Surrogate-model predictions

orthorhombic CaTiO3(010)/orthorhombic Bi2GeO5(100)
functional: surrogate r2SCAN+rVV10
work of separation: 1.59 J m⁻²

Pm-3m Ni3Ge(110) on Fd-3m Ge(110)
functional: surrogate r2SCAN+rVV10
remark: this method failed a lab check: work of separation
work of separation: 3.66 J m⁻²

cubic ZrC(100)/tetragonal BiOF(001)
functional: surrogate r2SCAN+rVV10
remark: this method failed a lab check: work of separation
work of separation: 0.89 J m⁻²

cubic ZnGa2O4(111)/TiO2(110) [P4_2/mnm]
functional: surrogate r2SCAN+rVV10
work of separation: 1.24 J m⁻²

tetragonal CsAgO(101)/orthorhombic ScAlN2(100) [wurtzite (11-20)]
functional: surrogate r2SCAN+rVV10
work of separation: 1.16 J m⁻²

Hf(0001) deposited on B-terminated aluminium diboride-structured YB2(0001)
functional: surrogate r2SCAN+rVV10
remark: this method has passed no lab check, and failed one on pairs that react
work of separation: 7.56 J m⁻²

cubic Laves phase YRh2(111)/rhombohedral Ti2O3(0001)
functional: surrogate r2SCAN+rVV10
work of separation: 3.29 J m⁻²

orthorhombic VB(010)/hexagonal SrAs(10-10)
functional: surrogate r2SCAN+rVV10
remark: this method failed a lab check: work of separation
work of separation: 2.28 J m⁻²

A15 Cr3Si(110)/monoclinic HfS3(001)
functional: surrogate r2SCAN+rVV10
remark: this method failed a lab check: work of separation
work of separation: 3.17 J m⁻²

hexagonal Ti2AlC(0001)/t-HfO2(001)
functional: surrogate r2SCAN+rVV10
remark: this method failed a lab check: work of separation
work of separation: 2.86 J m⁻²

rutile-type IrO2(101)/tetragonal FeNi(001)
functional: surrogate r2SCAN+rVV10
work of separation: 4.7 J m⁻²

monoclinic Nb6C5(11-1)/cubic VN(100)
functional: surrogate r2SCAN+rVV10
work of separation: 2.5 J m⁻²

Ta(110) deposited on TiO2(101) (rutile type)
functional: surrogate r2SCAN+rVV10
remark: this method failed a lab check: a work of adhesion's change between two substrates
work of separation: 2.84 J m⁻²

P-3m1 ZrSe2(0001) on P-3m1 Tm2O2S(0001)
functional: surrogate r2SCAN+rVV10
work of separation: 0.46 J m⁻²

cubic La(111)/cubic ScPd3(111)
functional: surrogate r2SCAN+rVV10
work of separation: 2.95 J m⁻²

rhombohedral RbDyO2(10-14)/orthorhombic Ca2Si(011)
functional: surrogate r2SCAN+rVV10
work of separation: 1.02 J m⁻²

I41md NbAs(103) on Fm-3m LaTe(100)
functional: surrogate r2SCAN+rVV10
work of separation: 1.57 J m⁻²

La(001) deposited on α-MoB-structured MoB(110)
functional: surrogate r2SCAN+rVV10
remark: this method has passed no lab check, and failed one on pairs that react
work of separation: 2.78 J m⁻²

CuPd(110) deposited on orthorhombic perovskite-structured CaTiO3(001)
functional: surrogate r2SCAN+rVV10
remark: this method failed a lab check: a work of adhesion's change between two substrates
work of separation: 1.17 J m⁻²

rutile-type RuO2(110)/CsCl-type TiRe(111)
functional: surrogate r2SCAN+rVV10
work of separation: 4.81 J m⁻²

Im-3m Li(110) on Cmcm BaPdS2(010)
functional: surrogate r2SCAN+rVV10
remark: this method failed a lab check: work of separation
work of separation: 1.45 J m⁻²

hexagonal NdGa2(10-11)/tetragonal Pd4Se(100)
functional: surrogate r2SCAN+rVV10
work of separation: 3.55 J m⁻²

hexagonal LaZn5(11-21)/tetragonal Mo5Si3(100)
functional: surrogate r2SCAN+rVV10
work of separation: 3.36 J m⁻²

α-Co2Si(100)/t-ZrO2(100)
functional: surrogate r2SCAN+rVV10
remark: this method failed a lab check: work of separation
work of separation: 2.01 J m⁻²